Surrogate-model predictions

zincblende ZnTe in F-43m, migration of the manganese interstitial, singly positive
functional: estimated HSE06 hybrid DFT
migration barrier: 0.49 eV

orthorhombic NiSi in Pnma, migration of the Lu(Ni)–V(Ni) pair
functional: surrogate r2SCAN meta-GGA
migration barrier: 2.44 eV

zircon-type ZrSiO4 in I4_1/amd, migration of the antimony interstitial, net charge +5
functional: ML-predicted r2SCAN meta-GGA
migration barrier: 1.74 eV

zincblende BN in F-43m, migration of the chromium interstitial, singly positive
functional: ML-r2SCAN meta-GGA
migration barrier: 1.82 eV

diamond-cubic C in Fd-3m, migration of the silicon interstitial, doubly negative
functional: ML-estimated r2SCAN meta-GGA
migration barrier: 4.21 eV

diamond-cubic Ge in Fd-3m, migration of the hafnium interstitial, singly positive
functional: ML-r2SCAN meta-GGA
migration barrier: 1.82 eV

YF3 in Pnma, Co migration by the interstitial mechanism, orthorhombic, charge +2
functional: ML-predicted r2SCAN meta-GGA
migration barrier: 1.71 eV

zircon-type HfSiO4 in I4_1/amd, migration of the Br(O)–V(O) pair, triply positive
functional: ML-estimated r2SCAN meta-GGA
migration barrier: 3.17 eV

3C-SiC in F-43m, migration of the Cd(Si)–V(Si) pair, net charge 0
functional: surrogate HSE06 hybrid DFT
migration barrier: 5.57 eV

hcp Ru in P6_3/mmc, migration of the Cu(Ru)–V(Ru) pair
functional: surrogate r2SCAN meta-GGA
migration barrier: 2.08 eV

fcc Rh in Fm-3m, migration of the S(Rh)–V(Rh) pair
functional: estimated r2SCAN meta-GGA
migration barrier: 1.2 eV

polar orthorhombic HfO2 in Pca2_1, migration of the ruthenium interstitial, singly positive
functional: estimated r2SCAN meta-GGA
migration barrier: 2.46 eV

wurtzite GaN in P6_3mc, migration of the O(N)–V(N) pair, net charge +4
functional: ML-HSE06 hybrid DFT
migration barrier: 2.28 eV

wurtzite ZnO in P6_3mc, migration of the ruthenium interstitial, doubly positive
functional: ML-predicted HSE06 hybrid DFT
migration barrier: 1.41 eV

rocksalt TiC in Fm-3m, vacancy-mediated vanadium diffusion on the titanium sublattice
functional: surrogate r2SCAN meta-GGA
migration barrier: 5.04 eV

β-Ga2O3 in C2/m, migration of the hydrogen interstitial, singly negative
functional: estimated r2SCAN meta-GGA
migration barrier: 0.99 eV

rhombohedral AlLaO3 in R-3c, migration of the copper interstitial, net charge 0
functional: ML-HSE06 hybrid DFT
migration barrier: 1.18 eV

AlAs in F-43m, Sn migration by the interstitial mechanism, zinc-blende, charge 0
functional: ML-predicted r2SCAN meta-GGA
migration barrier: 1.15 eV

C54 TiSi2 in Fddd, migration of the fluorine interstitial
functional: ML-r2SCAN meta-GGA
migration barrier: 0.84 eV

hexagonal La2O3 in P-3m1, migration of the platinum interstitial, singly positive
functional: estimated r2SCAN meta-GGA
migration barrier: 0.84 eV

zincblende GaSb in F-43m, migration of the Ta(Ga)–V(Ga) pair, singly positive
functional: ML-r2SCAN meta-GGA
migration barrier: 1.74 eV

In2O3 in Ia-3, Fe migration by the vacancy mechanism, bixbyite, on In's site, paired with a vacancy of In, charge -4
functional: ML-r2SCAN meta-GGA
migration barrier: 1.91 eV

tetragonal ZrO2 in P4_2/nmc, migration of the strontium interstitial, doubly positive
functional: ML-predicted r2SCAN meta-GGA
migration barrier: 2.23 eV

WC-type TaN in P-6m2, migration of the Ge(N)–V(N) pair
functional: ML-predicted r2SCAN meta-GGA
migration barrier: 5.19 eV